Estimates, from a fitted model

Columns: ML-estimated static dielectric constant; ML-estimated Debye temperature [K]; ML-estimated formation energy [eV/atom]
BaLaTm0.2Fe1.8O5.91 = 31.3 430 -2.69
Eu0.7Sr0.3Zn2P2 = 17.7 320 -0.86
Sr3MoTiO7 = 35.9 480 -3.06
Ba2Mg(OH)6 [P21/c] = 10.8 350 -1.95
Ba2CeNbO6 = 37.8 360 -3.37
monoclinic SrHg5O6 [C2/m] = 9.9 160 -0.94
YAlPbO5 = 15.9 430 -2.68
Na0.96Ag1.04WO4 = 8.8 230 -1.77